Estimates, from a fitted model

Columns: ML-estimated bandgap [eV]; ML-estimated bulk modulus B [GPa]; ML-estimated θ_D [K]; ML-estimated enthalpy of formation [eV/atom]
CsCeSe<sub>3</sub> 1.66, 31, 174, -1.64
CsErHgSe<sub>3</sub> 2.47, 29, 151, -1.39
Cu3Tl6S10Br 1.22, 35, 178, -0.30
ordered Ba<sub>0.25</sub>Ca<sub>0.75</sub>O 5.49, 100, 482, -3.16
SrCdSi<sub>0.25</sub>Sn<sub>0.75</sub>S<sub>4</sub> 2.82, 39, 240, -1.18
GdZnCuS3 2.29, 67, 282, -1.39
Na<sub>2</sub>Bi<sub>8</sub>S<sub>13</sub> 0.97, 43, 197, -0.47
Ba0.65Sr0.35SnO3 3.58, 170, 515, -2.58
AgBi<sub>2</sub>Br<sub>7</sub> 2.32, 19, 120, -0.69
Be<sub>3</sub>Al<sub>2</sub>Zr<sub>5.76</sub>Sn<sub>0.24</sub>O<sub>18</sub> 5.74, 200, 648, -3.53
NbAs<sub>2</sub>O<sub>7</sub> 3.95, 43, 388, -1.87
La<sub>2</sub>Ga<sub>0.3168</sub>In<sub>0.0132</sub>SbS<sub>5</sub> 1.87, 52, 258, -1.66
CeYV<sub>2</sub>O<sub>8</sub> 2.28, 130, 427, -3.17
Ba(NaS)<sub>2</sub> 3.68, 35, 290, -1.75
P4/nbm KLaS<sub>4</sub> 2.52, 40, 265, -1.51
CoSiSe 0.53, 130, 507, -0.41
Cd4Ge0.98Sn0.02S6Co0.005 2.50, 45, 225, -0.68
Si0.96Ge0.04Sn 0.83, 64, 327, 0.03
SrPtSe<sub>2</sub> 0.92, 43, 187, -1.21
Ce<sub>0.2</sub>Cr<sub>0.8</sub>ClO 2.33, 50, 340, -2.30
Cl<sub>6</sub>FeNaRb<sub>2</sub> 2.20, 22, 211, -1.81
GdRu<sub>0.37</sub>Cr<sub>0.63</sub>O<sub>3</sub> 1.23, 170, 439, -2.89
Na6Ge4S4O15 4.56, 42, 378, -1.81
BiY3(BO3)4 3.87, 130, 474, -2.99